Read every value below as a machine-learned estimate of what the stated method would give, not as a calculation or measurement. Some random noise has been added.

The neutral-pair binding energy that ML-HSE06 assigns to one Hf atom in place of a host W atom as a nearest neighbour of one Co atom in an interstitial position in WSe2 (P63/mmc) is 1.29 eV.
Question: For the nearest-neighbour pair of Nb at an interstitial site and an extra Cu atom between lattice sites in TiO2 (I41/amd), what is the binding energy (energy released when two neutral defects form a neutral pair) in ML-HSE06? Answer: -0.08 eV.
Question: For the Nb adatom and one Ti atom adsorbed on the sheet in adjacent positions in the monolayer WS2 lattice, what is the neutral-pair binding energy in ML-HSE06? Answer: 1.59 eV.
We report the ML-HSE06 binding energy (cost of moving the two defects far apart, all species neutral) for a pair of adjacent defects in rock-salt MgO comprising one As atom in place of a host Mg atom and Bi at a site normally held by Mg as about 1.4 eV.
